Calculated results with some random noise added

formula	symmetry	case	theory	remark	result
AlAs	F-43m	vacancy-mediated Te diffusion, zinc-blende, on As's site, paired with a vacancy of As, charge 0	approximate HSE06	-	migration barrier (in all three dimensions) 2.63 eV
ZrO2	-	vacancy-assisted Mg on Zr sites (with V_Zr) with charge -6, monoclinic	approximate r2SCAN	The guest and the vacancy have formal charges of one sign, so they may repel, and be kept together only by the definition	migration barrier (along [0 0 1]) 1.89 eV